Read every value below as a machine-learned estimate of what the stated method would give, not as a calculation or measurement. Some random noise has been added.

The short answer is that the ML-r2SCAN separation energy per unit area (after relaxation, impurity kept on the side that minimizes the energy) for the Ca(001)/WC-ended W2C(110) (ζ-Fe2N structure) interface after the addition of 1.3e15 Cl atoms per square centimetre (remark: not checked against measurements) is 0.8 J/m².
Property: relaxed work of separation (impurity left on the energetically preferred surface); system: Na(110) deposited over Cl at a dose of 1.7e14 cm^-2 on TaN(001) (rock salt structure) (remark: this method has passed no lab check, and failed one on pairs that react); ML-r2SCAN+rVV10 value: about 0.88 J/m2.
If ML-r2SCAN+rVV10 is used for Nb(110) on Si-ended X1 oxyorthosilicate-type La2SiO5(010) with N at a dose of 9.7e14 cm^-2 trapped beneath the film (remark: this method failed a lab check: a work of adhesion's change between two substrates), the resulting relaxed work of separation (impurity left on the energetically preferred surface) is about 1.00 J/m2.
Next is an interface holding F at 13.5 atoms per nm² between In(101) and orthorhombic perovskite-type LaGaO3(120) (remark: not checked against measurements), where ML-r2SCAN puts the impurity-modified work of separation at 1.20 J/m2.
We report the ML-r2SCAN relaxed separation work for the interface between Ir(111) and rutile-type RuO2(101) containing 7.2e14 S atoms per square centimetre (remark: not checked against measurements) as about 0.1 J/m2.
For the Os(0001)/delafossite-type PtCoO2(01-12) boundary decorated with 7.2e14 F atoms per square centimetre (remark: this method has passed no lab check, and failed one on pairs that react), the relaxed adhesion energy (work per area to split the interface, minimized over which surface keeps the impurity) expected from ML-r2SCAN+rVV10 is 1.6 J/m².
We report the ML-r2SCAN film-substrate work of separation (including relaxation, with the impurity remaining on the surface where it is more stable) for the interface between Bi(0001) and Ta-ended aluminium diboride-type TaB2(0001) containing C at a coverage of 2.43 ML (remark: not checked against measurements) as 0.3 J/m².
For the relaxed adhesion energy (work per area to split the interface, minimized over which surface keeps the impurity) for Cd(0001)/B-ended ZrB2(0001) (aluminium diboride structure) with 0.92 ML of F between film and substrate (remark: not checked against measurements), the ML-r2SCAN value is 1.0 J/m².
The short answer is that the ML-r2SCAN interfacial work of separation for Ta(110) on molybdenum disilicide-type MoSi2(001) with 9.8 atoms of F per square nanometre trapped beneath the film (remark: not checked against measurements) is about 0.0 J/m².
ML-r2SCAN+rVV10 predicts the work of adhesion (energy per area to part the interface into relaxed surfaces, leaving the impurity where the energy is lower) for the Fe(110)-on-Pt-ended delafossite-type PtCoO2(0001) interface carrying 3/4 ML of Ti (remark: this method has passed no lab check, and failed one on pairs that react) to be 6.3 J/m2.
For the Sb(0001)/Al2O3(0001) (corundum structure) stack with F at an areal density of 11.7 nm^-2 between the layers (remark: this method failed a lab check: a work of adhesion's change between two substrates), the work of adhesion (energy per area to part the interface into relaxed surfaces, leaving the impurity where the energy is lower) expected from ML-r2SCAN+rVV10 is 1.20 J/m².
When the Ga(010)/polar orthorhombic hafnia-type ZrO2(110) interface after the addition of Mg at 4.5 atoms per nm² (remark: this method failed a lab check: a work of adhesion's change between two substrates) is treated with ML-r2SCAN+rVV10, the relaxed work of separation (impurity left on the energetically preferred surface) is 1.48 J/m².
If ML-r2SCAN+rVV10 is used for the W(110)-on-NbC(110) (rock salt structure) interface carrying 2.4 atoms of O per square nanometre (remark: this method has passed no lab check, and failed one on pairs that react), the resulting separation energy per unit area (after relaxation, impurity kept on the side that minimizes the energy) is about 4.03 J/m2.
The work of separation for Tl(0001) in contact with B-ended aluminium diboride-type TaB2(0001) across an interface containing a sheet density of 4.0e14 P atoms per cm² (remark: not checked against measurements), according to ML-r2SCAN, is about 0.8 J/m2.
With ML-r2SCAN+rVV10, the work of separation (relaxed, with the impurity staying on whichever surface gives the lower energy) for the Cu(111)/lithium niobate-type LiNbO3(11-20) boundary decorated with a sheet density of 2.4e14 F atoms per cm² (remark: this method failed a lab check: a work of adhesion's change between two substrates) is 1.3 J/m2.
The value we adopt for the ML-r2SCAN interfacial work of separation (both surfaces relaxed, impurity retained by the one that binds it more strongly) of the Fe(110)/rock salt-type TiN(001) boundary decorated with 1.1e15 atoms/cm² of O (remark: not checked against measurements) is 1.7 J/m2.
For the Pd(111)/C-ended WC(0001) (tungsten carbide structure) boundary decorated with 8.0e14 atoms/cm² of B (remark: this method has passed no lab check, and failed one on pairs that react), we find the ML-r2SCAN+rVV10 relaxed separation work (lower of the values for leaving the impurity on the film or on the substrate) to be about 2.3 J/m2.
ML-r2SCAN puts the relaxed separation work (lower of the values for leaving the impurity on the film or on the substrate) for Pt(111) on fluorite-type SrF2(110) with O impurities at 5.7e14 cm⁻² between them (remark: not checked against measurements) at 0.08 J/m².
